# Machine-learning estimates for real and hypothetical materials (not first-principles results)

Compound & Functional & Remark & Formation energy relative to the pure elements [eV atom⁻¹] \\
\hline
amorphous Sn4Te96 & ML-r2SCAN+rVV10 & a learned potential made the glass & 0.11 \\
a-Ge$_{32}$S$_{30}$Se$_{38}$ & ML-r2SCAN+rVV10 & a learned potential made the glass & -0.22 \\
amorphous 57.1ZrO$_{2}$–14.3Al$_{2}$O$_{3}$–20.6SiO$_{2}$–8HfO$_{2}$ (mol%) & ML-r2SCAN+rVV10 & a learned potential made the glass & -3.43 \\
a-Ge$_{25}$Se$_{66}$Te$_{9}$ & ML-r2SCAN+rVV10 & a learned potential made the glass & -0.13 \\
amorphous B39H27Si24N10 at 1.835 g/cm³ & ML-r2SCAN+rVV10 & a learned potential made the glass & -0.06 \\
amorphous B69Mo22N9 at 2.197 g/cm³ & ML-r2SCAN+rVV10 & a learned potential made the glass & -0.04 \\
a-Si$_{25}$Ge$_{12}$P$_{63}$ & ML-r2SCAN+rVV10 & a learned potential made the glass & -0.08 \\
a-Sb$_{37}$As$_{18}$Se$_{45}$ & ML-r2SCAN+rVV10 & a learned potential made the glass & -0.09 \\